- UO2Cl (Cmcm): ML-r2SCAN+rVV10 K 53 GPa
- YBrO (I41/acd), (101) facet, from the bulk band edges: ML-r2SCAN E_vac − E_CBM 2.0 eV